Learned estimates of DFT results for materials that may not exist (not first-principles results):

With ML-hybrid DFT (HSE06), we obtain for Si-site Al in Sm2Si2O5S2 [No. 139] (remark: further charges may be stable; 4f levels left out) an ε(0/-) − E_v of 0.2 eV. With ML-HSE06 with spin–orbit coupling, we obtain for the In0.1875Al0.8125P–AlAs0.125P0.875 heterointerface, strained to GaAs0.875P0.125 (001) (remark: this method failed a lab check) a valence band offset E_v(first layer) − E_v(second layer) of 0.0 eV. With ML-r²SCAN+rVV10, from the Fermi surface, we obtain for Ti3Er6La5Te12 [No. 42] an average plasma frequency of 2.0 eV. Calculations on the Y(0001)/BiOCl monolayer junction with ML-r²SCAN+rVV10 with HSE06 band edges (remark: this method failed a lab check) yield an electron Schottky barrier of 0.3 eV. Calculations on the (321) surface of Nd5Tl3 [I4/mcm] with ML-DFT (r2SCAN) yield a surface formation energy of 1.0 J/m². With ML-r²SCAN with HSE06 band edges, we obtain for Si(110) contacted by YIn, with interfacial Er (remark: this method failed a lab check; 4f levels left out) an electron Schottky barrier of 0.4 eV. Calculations on Au17BiAl3La4 [No. 187] with ML-DFT (r2SCAN) yield a free-carrier plasma frequency of 3.6 eV. With ML-DFT (r2SCAN), we obtain for CuZn5Zr2 [No. 127] a formation enthalpy of -0.2 eV/atom. With ML-DFT (r2SCAN), we obtain for amorphous titanium silicon bismuth niobium oxide (Si/(Ti+Si+Bi+Nb) = 0.23, Bi/(Ti+Si+Bi+Nb) = 0.2, Nb/(Ti+Si+Bi+Nb) = 0.1) (remark: a learned potential made the glass) a static dielectric constant of 20. Calculations on O-site N in Ga2O3 [No. 12] with an ML model of the study of a defect (r²SCAN, against HSE06's band edges, with one trapped carrier's self-interaction removed) (remark: further charges may be stable) yield a defect formation energy for a midgap Fermi level, minimized over the allowed atomic chemical potentials of 2.0 eV. Calculations on the BaZr0.5Ti0.5O3–La0.5Y0.5Al0.75Lu0.25O3 heterointerface, strained to Sr0.5Pb0.5TiO3 (001) with an ML model of a dielectric-dependent hybrid with spin–orbit coupling (remark: this method failed a lab check) yield a valence band offset E_v(first layer) − E_v(second layer) of -0.2 eV. With ML-r²SCAN with HSE06's shift, we obtain for amorphous silicon aluminum yttrium oxide (Al/(Si+Al+Y) = 0.35, Y/(Si+Al+Y) = 0.08) (remark: a learned potential made the glass; this method failed a lab check) an estimated optical band gap E_g from the Tauc plot of 6.5 eV.